Properties predicted by machine learning for known or invented materials (not calculations):

ML-HSE06 predicts that Sr3N2 (space group Ia-3) has a predicted E_gap of 1.3 eV. ML-HSE06 gives LuB3H32C21N2 (space group P21) a predicted E_gap of 4.4 eV. ML-HSE06 gives C8H12ClNO3 (space group P1) a predicted E_gap of 4.8 eV. ML-HSE06 gives ZnB₂S₄O₁₆ (space group P2₁/c) a predicted E_gap of 7.7 eV.